Output of a DFT surrogate for possibly hypothetical materials (not first-principles results).

Calculations on FrBe2(BO3)F2 (I4) with ML-r²SCAN yield a hole effective mass mh* of 3.8 mₑ.

Calculations on Bi5O7Br (Cmce) with ML-r2SCAN+rVV10 yield a hole effective mass mh* of 3.3 mₑ.

With ML-r2SCAN+rVV10, we obtain for AlS (P-6m2) a hole effective mass mh* of 0.66 mₑ.

With ML-r2SCAN+rVV10, we obtain for BaSnS3 (Pnma, no. 62) a hole effective mass mh* of 1.09 mₑ.

With ML-r2SCAN+rVV10, we obtain for Pb3Hg2Se5 (I-4m2, no. 119) a hole effective mass mh* of 0.55 mₑ.

Calculations on Zn8HfSn15O40 (Cm, no. 8) with ML-r²SCAN yield a hole effective mass mh* of 3.7 mₑ.

With ML-r2SCAN+rVV10, we obtain for SrS2 (I4/mcm) a hole effective mass mh* of 0.53 mₑ.

With ML-r2SCAN+rVV10, we obtain for K2Sc2ZrS6 (C2/m, no. 12) a hole effective mass mh* of 0.70 mₑ.

With ML-r²SCAN, we obtain for K2NaAgF6 (R-3m, no. 166) a hole effective mass mh* of 12.9 mₑ.

Calculations on Al6SnIr2S15 (P21, no. 4) with ML-r2SCAN+rVV10 yield a hole effective mass mh* of 3.6 mₑ.

With ML-r2SCAN+U, we obtain for SrMnSiO5 (Cmce, no. 64) a hole effective mass mh* of 2.74 mₑ.

Calculations on Ga2P2HCl (P21/m, no. 11) with ML-r2SCAN+rVV10 yield a hole effective mass mh* of 0.79 mₑ.

With ML-r²SCAN, we obtain for Rb9Y3Ge12O32F2 (P-1, no. 2) a hole effective mass mh* of 21.1 mₑ.

Calculations on C6H6N2O2 (P21/c) with ML-r²SCAN yield a hole effective mass mh* of 4.8 mₑ.

Calculations on Cs2Li2CeSe4 (C2/m, no. 12) with ML-r2SCAN+rVV10 yield a hole effective mass mh* of 1.95 mₑ.

With ML-r2SCAN+U, we obtain for LiFeZrO4 (Imma, no. 74) a hole effective mass mh* of 2.39 mₑ.